# Values estimated by a neural network for possibly hypothetical materials

[an ML model of a dielectric-dependent hybrid+SOC] PbSnO3–LaScO3 heterointerface on SrHf0.75Ti0.25O3(001) (remark: this method failed a lab check): CBO (LaScO3 − PbSnO3) = 2.6 eV
[an ML model of a dielectric-dependent hybrid+SOC] KTaO3–PbHf0.5Sn0.5O3 heterointerface on BaHf0.25Ti0.75O3(001) (remark: this method failed a lab check): CBO (PbHf0.5Sn0.5O3 − KTaO3) = 0.3 eV
[an ML model of a dielectric-dependent hybrid+SOC] BaZr0.75Ti0.25O3/KTa0.5Nb0.5O3 on Ba0.5Sr0.5Zr0.25Hf0.75O3(001) (remark: this method failed a lab check): CBO (KTa0.5Nb0.5O3 − BaZr0.75Ti0.25O3) = -0.9 eV
[an ML model of a dielectric-dependent hybrid+SOC] β-Al0.75In0.25GaO3–β-Al0.75In0.5Ga0.75O3 heterointerface on β-Al1.5In0.5O3(010) (remark: this method failed a lab check): CBO (β-Al0.75In0.5Ga0.75O3 − β-Al0.75In0.25GaO3) = -0.6 eV
[an ML model of a dielectric-dependent hybrid+SOC] PbTiO3–K0.5Na0.5NbO3 heterointerface on CaSnO3(001) (remark: this method failed a lab check): CBO (K0.5Na0.5NbO3 − PbTiO3) = -0.4 eV
[an ML model of a dielectric-dependent hybrid+SOC] β-Al0.5In0.25Ga1.25O3–β-(Al0.375Ga0.625)2O3 heterointerface on β-Al1.5In0.25Ga0.25O3(010) (remark: this method failed a lab check): CBO (β-Al0.75Ga1.25O3 − β-Al0.5In0.25Ga1.25O3) = 0.6 eV
[an ML model of a dielectric-dependent hybrid+SOC] β-AlGaO3–β-Al0.75In0.5Ga0.75O3 heterointerface on β-Al0.25In0.25Ga1.5O3(010) (remark: this method failed a lab check): CBO (β-Al0.75In0.5Ga0.75O3 − β-AlGaO3) = -1.0 eV
[an ML model of a dielectric-dependent hybrid+SOC] PbHfO3–Y0.5Bi0.5Sc0.75Lu0.25O3 heterointerface on SrZr0.25Sn0.75O3(001) (remark: this method failed a lab check): CBO (Y0.5Bi0.5Sc0.75Lu0.25O3 − PbHfO3) = 0.9 eV